ML estimates for real and hypothetical materials:

[ML-DD-RSH-CAM] BaSr2Mg4Zn2Sb6 [P-3m1], Pr on Ba's site (remark: further charges may be stable; 4f levels left out): transition level ε(-1/0) measured from the VBM = 1.09 eV
[ML-DD-RSH-CAM] WSe2 (tungsten(IV) selenide) [P63/mmc, hexagonal], Ir_W (remark: further charges may be stable): transition level ε(-1/0) measured from the VBM = 0.83 eV
[ML-DD-RSH-CAM] Sr3Al3Ge2SbO14 [P321, trigonal], C_Sb (remark: further charges may be stable): transition level ε(-1/0) measured from the VBM = 3.57 eV
[ML-HSE06] ErAs (erbium monoarsenide) [F-43m, cubic], Mg_Er (remark: further charges may be stable; 4f levels left out): transition level ε(-1/0) measured from the VBM = 0.26 eV
[ML-r²SCAN with HSE06 band edges] SrGeTeO6 [P312, trigonal], Al_Ge (remark: further charges may be stable): transition level ε(-1/0) measured from the VBM = 1.91 eV
[ML-DD-RSH-CAM] PtN2S2 [C2/m, monoclinic], H_i (remark: further charges may be stable): transition level ε(-1/0) measured from the VBM = 2.34 eV
[ML-r²SCAN with HSE06 band edges] Ti3GeSe8 [C222, orthorhombic], Al_Ti (remark: further charges may be stable): transition level ε(-1/0) measured from the VBM = 0.07 eV
[ML-r²SCAN with HSE06 band edges] SiC [F-43m], Ga on Si's site (remark: further charges may be stable): transition level ε(-1/0) measured from the VBM = 0.22 eV
[ML-r²SCAN with HSE06 band edges] K3NbO4 [I-43m], Nb on K's site (remark: further charges may be stable): transition level ε(-1/0) measured from the VBM = 4.75 eV
[ML-HSE06] Fr2TeS2 [Cmc21, orthorhombic], N_S (remark: further charges may be stable): transition level ε(-1/0) measured from the VBM = 1.57 eV
[ML-DD-RSH-CAM] Cu2InAlTe4 [I-42m], Mg on In's site (remark: further charges may be stable): transition level ε(-1/0) measured from the VBM = 0.03 eV
[ML-HSE06] AgIn3P2Te2 [P-4m2, tetragonal], V_Te (remark: further charges may be stable): transition level ε(-1/0) measured from the VBM = 0.58 eV
[ML-HSE06] Y5ScN6 [C2/m], C on N's site (remark: further charges may be stable): transition level ε(-1/0) measured from the VBM = 0.70 eV
[ML-r²SCAN with HSE06 band edges] Hf3GeO8 [I-42m, tetragonal], Ga_Hf (remark: further charges may be stable): transition level ε(-1/0) measured from the VBM = 0.94 eV
[ML-DD-RSH-CAM] Rb6Ca3In7P9 [Aem2, orthorhombic], Co_In (remark: further charges may be stable): transition level ε(-1/0) measured from the VBM = 0.46 eV
[ML-r²SCAN with HSE06 band edges] Y7AlO12 [C2/c, monoclinic], H_O (remark: further charges may be stable): transition level ε(-1/0) measured from the VBM = 4.81 eV